Output of a DFT surrogate for materials that may not exist (not first-principles results).

## orthorhombic V3B8 (Fmmm)
ML-r²SCAN results
interband ε2 (1.5 eV): 25.8

## Sc3Cu2Al (P-3m1)
ML-r²SCAN results
elastic constant (C13): 46 GPa